Estimates, from a fitted model

# ML-estimated average volume per atom [Å³/atom]; ML-estimated enthalpy of formation [eV/at.]; ML-estimated coefficient of linear thermal expansion [ppm/K]; ML-estimated thermal conductivity λ [W/m·K]; ML-estimated shear modulus [GPa]
YRb6N2Br3 is 33.1 -1.18 28.1 0.70 9.1
Ag2C4Ta2O7NH10 is 10.72 -0.91 20.7 1.02 12.1
Co2Na2B2S7 is 19.43 -0.73 17.8 2.58 13.8
In7S10 is 23.3 -0.74 11.6 2.45 21.1
Co7Sn21Ho6 is 21.4 -0.43 14.1 13.1 42.8
CdSiAsP is 22.1 -0.23 5.6 6.5 36.3
Au2Ir39Yb3 is 15.02 -0.11 6.6 41.2 159
VKH4O2F4 is 11.35 -2.14 20.3 1.53 16.1
PdAs7BiS7Br is 24.5 -0.25 15.5 0.82 14.0
FeCa2SbSe5 is 25.3 -1.11 14.3 0.88 19.4
As2Hf3 is 19.20 -1.02 9.3 4.29 68
Cd0.73Zn0.27O is 12.59 -1.43 12.1 5.6 43.2
AuAl3Nd is 19.82 -0.66 12.6 34.3 52
TiSr2GeO6 (Fm-3m, No. 225) is 11.48 -3.04 9.3 5.8 106
YSeCl is 28.2 -2.35 14.2 3.45 17.9
AsSc3 is 21.1 -0.86 12.2 3.28 46.7
Ag0.95Na0.05Eu3F10 is 13.62 -3.63 15.0 1.79 28.7
Cd2BN2Cl is 15.86 -0.63 10.0 3.57 24.9
Rb7Mn12Bi12 is 31.1 -0.24 23.2 2.13 14.3
Cl4PtRb2 (P4/mmm, No. 123) is 32.0 -1.58 44.1 0.93 7.4
Rh8Cd41 (R-3, No. 148) is 20.5 -0.15 18.1 27.4 31.6
Ta2Sr3TiO9 is 12.81 -3.30 9.2 1.99 75
Cs3Co3V4O16 is 16.19 -2.12 14.7 1.87 24.8
Mn2K4O5 is 16.21 -1.88 19.9 2.06 24.0